Approximate values from a learned model for possibly hypothetical materials (not calculations).

formula  symmetry  theory  remark  result
PbPdYb  No. 189  ML-r²SCAN  -  mean imaginary part of the interband dielectric function from 800 to 2500 nm 39
Mn₆SbIO₈F₆  No. 1  ML-r²SCAN  -  total IR intensity 10835 km/mol
Ti₂Hf₃YN₆  No. 12  ML-r²SCAN  -  C12 131 GPa
CaSO₃  No. 62  ML-r²SCAN shifted to the HSE06 gap  -  double refraction for 589 nm light 0.09
non-crystalline 36Li₂O·35B₂O₃·29Al₂O₃  -  ML-r²SCAN+rVV10  a learned potential made the glass  average coordination number of the cations 3.8
Ba2MgTe3  Immm  ML-r²SCAN+rVV10  -  estimated smallest direct band-gap energy Eg,dir 1.8 eV
Co₅YAs  No. 129  ML-r²SCAN  -  energy gain of the FM state over the most stable alternative spin configuration 8 meV per magnetic atom
Cu2TaGa2  Cmmm  ML-r²SCAN  -  lowest plasmon energy ħω_pl 16 eV
Sc3Zn6Ga10Ag2  P1  ML-r²SCAN  -  cohesive energy (E_coh) 2.8 eV per atom
Mn₄Li₂NaN₃Te  No. 99  ML-r²SCAN  -  cohesive energy (E_coh) 3.7 eV per atom
NiFe₂As₂  No. 174  ML-r²SCAN  -  energy gain of the FM state over the most stable alternative spin configuration -41 meV per magnetic atom
Pt₂AgGaY₄  No. 150  ML-r²SCAN  -  vF,rms 3.0 ×10⁵ m/s